Estimates from a network trained on simulations for known or invented materials (not calculations):

formula & symmetry & theory & formation energy [eV atom⁻¹] \\
\hline
Gd1 O4 Zn3 & P21/m, no. 11 & ML-r2SCAN & -2.09 \\
Gd3 Nb5 O20 Y2 & I41/amd, no. 141 & ML-r2SCANh & -3.40 \\
Mg1 Mn1 O4 V1 & P-1, no. 2 & ML-r2SCAN+U & -2.52 \\
C6H13Cl2NO5 & P21 & ML-r2SCAN+rVV10 & -0.52 \\
Ac3 Al3 Pd2 Pt4 & P-4m2, no. 115 & ML-r2SCAN & -1.07 \\
Fe5 Mn1 Ru6 & C2/m, no. 12 & ML-r2SCAN & 0.03 \\
Hf2 O5 Ti1 & P21, no. 4 & ML-r2SCAN+U+rVV10 & -3.52 \\
As2 Fe1 Mn1 & I4/mmm, no. 139 & ML-r2SCAN & -0.19 \\
La4 Mn1 Rh5 Sc4 Sn4 & P-4m2, no. 115 & ML-r2SCAN & -0.84 \\
Au4 Ca1 Ga4 Sr1 Y2 & Pm, no. 6 & ML-r2SCAN & -0.79 \\
In2 O14 P4 Sr1 & C2/c, no. 15 & ML-r2SCAN & -2.52 \\
ZnGeC & P1 & ML-r2SCAN & 0.04 \\